Machine-learning estimates, not calculations

rutile TiO2, S-on-O substitution and the Hf_Ti substitutional defect on neighbouring sites by surrogate HSE06 (remark: shallow levels aren't counted) -> +2/0 charge-state transition energy above the VBM 1.53 eV
Cu2O in Pn-3m, migration of interstitial chromium, cuprite, charge 0 by ML-estimated HSE06 -> hopping barrier for long-range diffusion 0.68 eV
AlAs in F-43m, W migration by the interstitial mechanism, zinc-blende, charge +2 by estimated HSE06 -> rate-limiting migration barrier 1.5 eV
SiGe, ordered as zinc blende (the real alloy is random), In on Ge's site next to Sn on Ge's site by estimated HSE06 -> binding energy, neutral complex from neutral partners -0.02 eV
wurtzite GaN in P63mc, B substituting for Ga and one Hf atom in place of a host Ga atom on neighbouring sites by ML-HSE06 -> binding energy (positive if they attract) (B_Ga(0) + Hf_Ga(+1) → B_Ga–Hf_Ga(+1)) 0.16 eV
beta-Si3N4 in P63/m, Cr_i defect and O occupying one N site side by side by ML-HSE06 (remark: shallow levels aren't counted) -> -1/-2 level relative to the VBM 4.75 eV
ZnS, Ni interstitial, q = +2, zinc-blende by surrogate HSE06 -> migration barrier 0.76 eV
corundum (Al2O3), Al monovacancy immediately neighbouring an extra Mn atom between lattice sites by estimated HSE06 (remark: shallow levels aren't counted) -> +2/+1 level, VBM-referenced 1.27 eV
h-BN in P63/mmc, one K atom in an interstitial position as a nearest neighbour of Si occupying one B site by ML-estimated HSE06 -> binding energy with pair and constituents neutral 3.09 eV
MgO in Fm-3m, Be_i-F_i pair by ML-predicted HSE06 -> stabilization energy of the pair in Be_i(+2) + F_i(0) → Be_i–F_i(+2) 0.48 eV
bulk 2H-WSe2, P in place of one Se atom next to a Te_Se substitution by surrogate HSE06 -> charge-conserving binding energy for P_Se(0) + Te_Se(0) → P_Se–Te_Se(0) 0.05 eV
alpha-quartz SiO2 in P3221, Ag_Si-Sr_Si complex by ML-HSE06 -> binding energy (positive if they attract) (Ag_Si(-1) + Sr_Si(-1) → Ag_Si–Sr_Si(-2)) 1.42 eV